A fitted model's guesses for known or invented materials (not calculations)

1. Ge2FeAl in F-43m, Fe and Ge on each other's sites, charge: 0: ML-r2SCAN energy to exchange two nearby atoms 1.34 eV
2. cubic Laves phase ZrW2 (110) contact to orthorhombic Ca3SiO (100): ML-r2SCAN+rVV10 with HSE06 band edges (remark: this method failed a lab check) electron barrier 0.43 eV
3. 1L PtSe2 contacted by VN (100): ML-r2SCAN+rVV10 unrelaxed work of separation 0.81 J/m²
4. Fm-3m NbN(100) on C2/c LuNbO4(010): ML-r2SCAN+rVV10 with HSE06 band edges (remark: this method failed a lab check) electron barrier 0.49 eV
5. Y5Sn3 on 4H-SiC(0001): ML-r2SCAN interface energy 1.59 J/m²
6. ZnHf2Ti3Nb2O16 in P2: ML-r2SCAN predicted band gap 3.33 eV
7. Li2MgSn2 in I4_1/amd: ML-r2SCAN resistivity at 300 K 26.8 μΩ cm
8. Li2CuPSe4 in I-4, T/K = 300: ML-r2SCAN isotopically pure lattice thermal conductivity 2.74 W/(m K)
9. Ba5In8Te4Pb2Se14 in Fmm2: ML-HSE06 electronic permittivity 7.34
10. Rb2Cu2Mo3O12 in C2/c: ML-r2SCAN+U bulk modulus 34.8 GPa
11. K2Zn2Si2O7 in Ama2: ML-r2SCAN predicted band gap 4.07 eV
12. Sb/GaP (100) Schottky contact: ML-r2SCAN interface energy 0.71 J/m²
13. Pd in Mo at 500 K: ML-r2SCAN free energy of segregation to grain boundaries -1.19 eV
14. ScTa4Mn5 in P4/mmm: ML-r2SCAN predicted band gap 0.00 eV
15. NaLi4Te4 in P-1: ML-r2SCAN resistivity at 300 K 66 μΩ cm
16. BaxSr1−xTiO3 (x = 0.5)/BaxPb1−xHfO3 (x = 0.5) on a (001) BiSc0.25In0.75O3 substrate: an ML model of a dielectric-dependent hybrid + spin-orbit coupling (remark: this method failed a lab check) electron barrier from the first layer into the second 1.26 eV